# Output of a DFT surrogate for known or invented materials

* ZrSi2O6 (space group P-31m), (11-22) surface: ML-DFT (r2SCAN) valence band maximum below the vacuum level 7.3 eV
* Al30Sb24As8W2Xe (space group P2), (100) surface: ML-DFT (r2SCAN) valence band maximum below the vacuum level 4.8 eV
* Ag2BaO2 (space group R-3m), (0001) surface: ML-r2SCAN+U+rVV10 valence band maximum below the vacuum level 5.0 eV
* InSb7(PO4)8 (space group P63/mmc), (0001) surface: ML-DFT (r2SCAN) valence band maximum below the vacuum level 6.3 eV
* Mn2V4Fe3O20 (manganese vanadium iron oxide) (space group Pbca), (001) surface: ML-DFT (r2SCAN) valence band maximum below the vacuum level 7.5 eV
* Sr3In3TaSi2O14 (space group P321), (10-10) surface: ML-DFT (r2SCAN) valence band maximum below the vacuum level 6.1 eV
* BeAl2SiAs4 (space group I-42m), (102) surface: ML-DFT (r2SCAN) valence band maximum below the vacuum level 5.4 eV
* SrGePd2Ga4O12 (space group Pmmm), (021) surface: ML-r2SCAN+rVV10 valence band maximum below the vacuum level 5.7 eV
* CoLuF6 (space group Im-3m), (100) surface: ML-DFT (r2SCAN) valence band maximum below the vacuum level 8.7 eV
* LiY2AgTe4 (lithium yttrium silver telluride) (space group P21), (001) surface: ML-r2SCAN+rVV10 valence band maximum below the vacuum level 5.2 eV
* Rb2Hf(PO4)2 (space group P-3), (3-2-11) surface: ML-DFT (r2SCAN) valence band maximum below the vacuum level 6.2 eV
* Sr10Gd3Y3As4H6O10 (space group Ccce), (110) surface: ML-DFT (r2SCAN) valence band maximum below the vacuum level 3.0 eV
* WMo3Se8 (tungsten molybdenum selenide) (space group P-6m2), (11-24) surface: ML-DFT (r2SCAN) valence band maximum below the vacuum level 5.1 eV
* Mg2TeS5 (space group C2/c), (100) surface: ML-r2SCAN+rVV10 valence band maximum below the vacuum level 5.9 eV
* Na2AgAs (sodium silver arsenide) (space group Cmme), (021) surface: ML-r2SCAN+rVV10 valence band maximum below the vacuum level 3.1 eV
* Ba2LaGaO5 (barium lanthanum gallium oxide) (space group I4/mcm), (101) surface: ML-DFT (r2SCAN) valence band maximum below the vacuum level 4.5 eV
* C12H8CdN8 (space group C2/c), (22-3) surface: ML-DFT (r2SCAN) valence band maximum below the vacuum level 6.4 eV
* Ni3Fe2O6 (nickel iron oxide) (space group I4/mmm), (001) surface: ML-DFT (r2SCAN) valence band maximum below the vacuum level 5.0 eV
* WMoO2S2 (space group Pmc21), (010) surface: ML-r2SCAN+rVV10 valence band maximum below the vacuum level 5.8 eV
* Mg2TiGeN4 (space group Pmn21), (210) surface: ML-DFT (r2SCAN) valence band maximum below the vacuum level 4.8 eV
* SrAl2Te4 (strontium aluminum telluride) (space group R-3m), (0001) surface: ML-r2SCAN+rVV10 valence band maximum below the vacuum level 4.8 eV
* ThSnTePbN3 (space group P21), (100) surface: ML-DFT (PBEsol) valence band maximum below the vacuum level 4.7 eV
* CsDySe2 (cesium dysprosium selenide) (space group R-3m), (11-26) surface: ML-DFT (r2SCAN) (remark: 4f levels left out) valence band maximum below the vacuum level 4.4 eV
* Ga3GeCN3 (space group P3m1), (11-20) surface: ML-DFT (r2SCAN) valence band maximum below the vacuum level 5.5 eV
* Ca3HfO5 (calcium hafnium oxide) (space group P-1), (100) surface: ML-DFT (r2SCAN) valence band maximum below the vacuum level 4.5 eV
* AuInMoS4 (gold indium molybdenum sulfide) (space group Pc), (010) surface: ML-DFT (r2SCAN) valence band maximum below the vacuum level 5.7 eV
* Ca3W2Mo3N10 (calcium tungsten molybdenum nitride) (space group R3m), (11-20) surface: ML-DFT (r2SCAN) valence band maximum below the vacuum level 3.4 eV
* Ba4La2Cu2O9 (barium lanthanum copper oxide) (space group P-4n2), (001) surface: ML-DFT (r2SCAN) valence band maximum below the vacuum level 2.5 eV
* KTlSe (potassium thallium selenide) (space group P21/m), (10-1) surface: ML-DFT (r2SCAN) valence band maximum below the vacuum level 3.8 eV
* ZrIrAs (space group F-43m), (110) surface: ML-r2SCAN+rVV10 valence band maximum below the vacuum level 3.9 eV
* Ca2Al2SiO7 (space group P21), (001) surface: ML-r2SCAN+rVV10 valence band maximum below the vacuum level 6.1 eV
* Rb4VCr6Te4S9 (space group P-1), (02-1) surface: ML-DFT (r2SCAN) valence band maximum below the vacuum level 4.0 eV